# Output of a DFT surrogate

Compound & Space group & Case & Functional & Remark & Result \\
\hline
InSb/In0.625Ga0.375Sb on InSb(110) & - & - & ML-HSE06 with spin–orbit coupling & this method failed a lab check & VBM of InSb relative to In$_{0.625}$Ga$_{0.375}$Sb -0.1 eV \\
YAlF6 & R-3 & (01-12) surface & ML-DFT (r2SCAN) & - & E$_{vac}$ − E$_{VBM}$ 9.6 eV \\
Nb$_2$Rh$_5$GaSi$_2$ & P4/mbm, tetragonal & migration of the Rh interstitial, path: the easiest & ML-r²SCAN on a learned potential's paths & - & E$_m$ 0.4 eV \\
CaIn$_2$Ga$_2$ & I4/mmm, tetragonal & neutral In vacancy, In-rich & ML-DFT (r2SCAN) & - & formation enthalpy 0.2 eV \\